Machine-learning estimates, not calculations

Task: estimate the estimated r2SCAN+rVV10 result for Im-3m Li(110) on Fm-3m Mg2Sn(110) (remark: this method failed a lab check: work of separation).
Answer: work per unit area to separate the interface into two free surfaces 1.34 J m⁻²

Q: What does estimated r2SCAN+rVV10 give for P$\bar{3}$m1 Rb$_2$PtC$_2$(10$\bar{1}$0) with a Pm$\bar{3}$m SrTiO$_3$(110) overlayer?
A: The work per unit area to separate the interface into two free surfaces is 0.47 J m⁻².

Q: What does estimated r2SCAN+rVV10 give for the W(110)–Sr-terminated SrHfO$_3$(101) (orthorhombic perovskite structure) interface (remark: this method failed a lab check: a work of adhesion's change between two substrates)?
A: The reversible work per unit area to separate the interface into two free surfaces is 1.18 J m⁻².

Q: What does estimated r2SCAN+rVV10 give for Cmc21 Si2N2O(100) on P3121 GaPO4(0001)?
A: The work per unit area to separate the interface into two free surfaces is 1.64 J m⁻².

Q: What does estimated r2SCAN+rVV10 give for I4/mmm Sr$_2$ZnN$_2$(001) with a P6$_3$/mmc La(0001) overlayer (remark: this method failed a lab check: work of separation)?
A: The work per unit area to separate the interface into two free surfaces is 1.47 J m⁻².

Q: What does estimated r2SCAN+rVV10 give for P4/mmm CoPt(100) with a P4$_2$/mnm RuO$_2$(101) overlayer?
A: The work per unit area to separate the interface into two free surfaces is 2.9 J m⁻².

Task: estimate the estimated r2SCAN+rVV10 result for Pm$\bar{3}$m YAg(111) with a Fm$\bar{3}$m Yb(111) overlayer.
Answer: work per unit area to separate the interface into two free surfaces 1.81 J m⁻²

Q: What does estimated r2SCAN+rVV10 give for Fm-3m Rh2P(100) on Fm-3m CoSi2(111)?
A: The work per unit area to separate the interface into two free surfaces is 4.64 J m⁻².

Q: What does estimated r2SCAN+rVV10 give for P4/mmm TaRu(110) with a Pm$\bar{3}$m HoMg(100) overlayer?
A: The work per unit area to separate the interface into two free surfaces is 3.28 J m⁻².

Task: estimate the estimated r2SCAN+rVV10 result for R$\bar{3}$m CuAlO$_2$(11$\bar{2}$0) with a P4$_1$2$_1$2 SiO$_2$(101) overlayer.
Answer: work per unit area to separate the interface into two free surfaces 1.41 J m⁻²

Task: estimate the estimated r2SCAN+rVV10 result for F$\bar{4}$3m ZnSe(110) with a P4/nmm SrTiN$_2$(001) overlayer.
Answer: work per unit area to separate the interface into two free surfaces 0.63 J m⁻²

Q: What does estimated r2SCAN+rVV10 give for Pm$\bar{3}$m KMnF$_3$(100) with a Fm$\bar{3}$m VN(100) overlayer (remark: this method failed a lab check: work of separation)?
A: The work per unit area to separate the interface into two free surfaces is 1.92 J m⁻².